Surrogate-model predictions

{"compound": "α-Al2O3", "system": "complex of calcium substituting for aluminum and lithium replacing an aluminum atom", "method": "ML-predicted HSE06", "remark": "shallow levels aren't counted", "0/-1 charge-state transition energy above the VBM [eV]": 1.41}
{"compound": "4H-SiC", "system": "complex of aluminum replacing a carbon atom and gold in place of one silicon atom", "method": "ML-HSE06", "remark": "shallow levels aren't counted", "position of the +2/+1 level above the VBM [eV]": 0.21}
{"compound": "β-Ga2O3", "space_group": "C2/m", "system": "nearest-neighbor pair of Sr replacing a Ga atom and Cl substituting for O", "method": "estimated HSE06", "remark": "shallow levels aren't counted", "thermodynamic charge transition level (+1/0) from the valence band [eV]": 0.6}
{"compound": "2H-WS2", "space_group": "P63/mmc", "system": "1NN complex of Ge occupying one W site with the F_i defect", "method": "estimated HSE06", "remark": "shallow levels aren't counted", "transition level above valence band (-1/-2) [eV]": 0.81}
{"compound": "monoclinic HfO2", "system": "Fe interstitial as a nearest neighbour of interstitial O", "method": "ML-estimated HSE06", "remark": "shallow levels aren't counted", "transition level above valence band (+4/+3) [eV]": 0.66}
{"compound": "quartz-type GeO2", "system": "substitutional Sn on the Ge site and one Li atom in an interstitial position on neighbouring sites", "method": "ML-HSE06", "remark": "shallow levels aren't counted", "thermodynamic +1/-1 level above the valence band [eV]": 4.31}
{"compound": "cubic C", "space_group": "Fd-3m", "system": "complex of Ni at an interstitial site and vanadium at an interstitial site", "method": "ML-predicted hybrid DFT (HSE06)", "remark": "shallow levels aren't counted", "(2+/+) double donor level above the valence band [eV]": 1.09}
{"compound": "diamond cubic Si", "space_group": "Fd-3m", "system": "nearest-neighbor pair of an extra, interstitial Cu atom and interstitial Cu", "method": "ML-HSE06", "remark": "shallow levels aren't counted", "(+1/0) level measured from the valence band maximum [eV]": 0.67}
{"compound": "anatase TiO2", "system": "Na on Ti's site next to Te on O's site", "method": "surrogate HSE06", "remark": "shallow levels aren't counted", "transition level above valence band (+3/+1) [eV]": 1.84}
{"compound": "rock-salt MgO", "system": "first-neighbour pair formed by an interstitial Mg atom and one Be atom in an interstitial position", "method": "estimated HSE06", "remark": "shallow levels aren't counted", "ε(+4/+2) − E_V [eV]": 4.1}
{"compound": "low quartz (SiO2)", "system": "Ga on O's site next to S on O's site", "method": "ML-predicted HSE06", "remark": "shallow levels aren't counted", "energy of the +3/+2 transition above the valence band top [eV]": 1.53}
{"compound": "α-GaN", "system": "complex of the Mn interstitial and a single Al atom replacing Ga at nearest-neighbour separation", "method": "ML-HSE06", "remark": "shallow levels aren't counted", "transition level above valence band (+3/+2) [eV]": 0.61}